Crystal & Functional & Remark & Electron injection barrier [eV] \\
\hline
ZnO(10-10)–PdSn3 interface & ML-r2SCAN with HSE06 band edges & this method failed a lab check & -0.03 \\